Estimated by a model fitted to DFT

We ran ML-predicted r2SCAN+rVV10 on R3c LiTaO3(11-20) on P-3m1 CaMg2Sb2(10-11) and found that its work of separation is 1.12 J/m².
We ran ML-predicted r2SCAN+rVV10 on Rh (100) [Fm-3m] grown on Hf5Te4 (110) [I4/m] and found that its work of separation is 2.97 J/m².
When P63/mcm Ti5Si3(0001) on R-3c NdAlO3(01-12) is calculated with ML-predicted r2SCAN+rVV10 (remark: this method failed a lab check: work of separation), the work of separation is 2.14 J/m².
We ran ML-predicted r2SCAN+rVV10 on the V2O5 (001)–CuPd (110) interface (remark: this method failed a lab check: a work of adhesion's change between two substrates) and found that its work of separation is 0.89 J/m².
We ran ML-predicted r2SCAN+rVV10 on Fm-3m CaTe(100) on P4/nmm LaOCl(001) and found that its work of separation is 0.26 J/m².
When YbSi2 (10-11) [P6/mmm] grown on YbIn (100) [Pm-3m] is calculated with ML-predicted r2SCAN+rVV10, the work of separation is 1.68 J/m².
We ran ML-predicted r2SCAN+rVV10 on Au(111) on MgTiO3(0001) (ilmenite structure) (remark: this method failed a lab check: a work of adhesion's change between two substrates) and found that its work of separation is 0.76 J/m².
When HfC (100) [Fm-3m] grown on TiSi (210) [Pnma] is calculated with ML-predicted r2SCAN+rVV10, the work of separation is 2.04 J/m².
When Ta2C (0001) [P-3m1] grown on ScPd3 (100) [Pm-3m] is calculated with ML-predicted r2SCAN+rVV10, the work of separation is 4.95 J/m².
When NbAs (103) [I41md] grown on HfO2 (10-1) [P21/c] is calculated with ML-predicted r2SCAN+rVV10 (remark: this method failed a lab check: work of separation), the work of separation is 0.87 J/m².
When Cmme Pb2OClF(010) on I-42m Cu2ZnSiTe4(001) is calculated with ML-predicted r2SCAN+rVV10, the work of separation is 0.44 J/m².
When Pnma PdGe(101) on P63/mmc PdTe(10-10) is calculated with ML-predicted r2SCAN+rVV10, the work of separation is 1.34 J/m².
We ran ML-predicted r2SCAN+rVV10 on Y3Ge5 (001) [Fdd2] grown on Mg3NF3 (100) [Pm-3m] (remark: this method failed a lab check: work of separation) and found that its work of separation is 1.13 J/m².
We ran ML-predicted r2SCAN+rVV10 on Ag (100) [Fm-3m] grown on Ru (0001) [P63/mmc] and found that its work of separation is 2.92 J/m².
We ran ML-predicted r2SCAN+rVV10 on Sr2ZnN2 (001) [I4/mmm] grown on KHoS2 (10-11) [R-3m] and found that its work of separation is 0.59 J/m².
When Ta (110) [Im-3m] grown on CuInS2 (101) [I-42d] is calculated with ML-predicted r2SCAN+rVV10 (remark: this method failed a lab check: work of separation), the work of separation is 2.89 J/m².
We ran ML-predicted r2SCAN+rVV10 on Fm-3m Au(110) on Fm-3m NaBr(100) (remark: this method failed a lab check: work of separation) and found that its work of separation is 0.51 J/m².
When NbSb2 (001) [C2/m] grown on LaSb5O12 (10-14) [R-3m] is calculated with ML-predicted r2SCAN+rVV10 (remark: this method failed a lab check: work of separation), the work of separation is 2.57 J/m².
When Fd-3m LaPt2(110) on Pnma GdScO3(100) is calculated with ML-predicted r2SCAN+rVV10 (remark: this method failed a lab check: work of separation), the work of separation is 1.94 J/m².
When Cu2GeTe3 (010) [Imm2] grown on ZnRh2O4 (110) [Fd-3m] is calculated with ML-predicted r2SCAN+rVV10 (remark: this method failed a lab check: work of separation), the work of separation is 1.42 J/m².
We ran ML-predicted r2SCAN+rVV10 on the CeO2 (110)–CoAl (110) interface (remark: this method failed a lab check: a work of adhesion's change between two substrates) and found that its work of separation is 1.56 J/m².
When Pb (100) [Fm-3m] grown on La2O2S (01-11) [P-3m1] is calculated with ML-predicted r2SCAN+rVV10 (remark: this method failed a lab check: work of separation), the work of separation is 0.46 J/m².
When NbAu2 (11-20) [P6/mmm] grown on NaF (100) [Fm-3m] is calculated with ML-predicted r2SCAN+rVV10 (remark: this method failed a lab check: work of separation), the work of separation is 0.73 J/m².
We ran ML-predicted r2SCAN+rVV10 on Pn-3m Cu2O(111) on Fm-3m Xe(100) and found that its work of separation is 0.24 J/m².
When Pnma GeSe(001) on R-3m UO2F2(0001) is calculated with ML-predicted r2SCAN+rVV10, the work of separation is 0.18 J/m².
We ran ML-predicted r2SCAN+rVV10 on Ir2Si (001) [Pnma] grown on Ag3Sn (100) [Pmmn] and found that its work of separation is 2.53 J/m².
When Ni (100) [Fm-3m] grown on Pd20Te7 (11-20) [R-3] is calculated with ML-predicted r2SCAN+rVV10, the work of separation is 3.25 J/m².
We ran ML-predicted r2SCAN+rVV10 on Fm-3m Co2MnGe(100) on P42/mnm ZnSb2O6(100) (remark: this method failed a lab check: work of separation) and found that its work of separation is 2.87 J/m².
We ran ML-predicted r2SCAN+rVV10 on Fm-3m Co(110) on P63mc BeO(11-20) (remark: this method failed a lab check: work of separation) and found that its work of separation is 0.88 J/m².
We ran ML-predicted r2SCAN+rVV10 on RbBr (100) [Fm-3m] grown on KCl (100) [Fm-3m] and found that its work of separation is 0.19 J/m².
We ran ML-predicted r2SCAN+rVV10 on Ni3P (110) [I-4] grown on ErAs (100) [Fm-3m] and found that its work of separation is 1.94 J/m².
We ran ML-predicted r2SCAN+rVV10 on TlF3 (010) [Pnma] grown on MgSb2O6 (100) [P42/mnm] and found that its work of separation is 1.72 J/m².